formula	symmetry	method	high-frequency dielectric constant
AlScMgSe4	P4_122, #91	ML-r2SCAN and r2SCAN+rVV10	6.6
CaLiBr3Cl2	Ima2, #46	ML-HSEsol	3.7
K2RbBAs2	C2/c, #15	ML-r²SCAN	4.3
Ga3YbCsBH16	P-1, #2	ML-HSE	2.6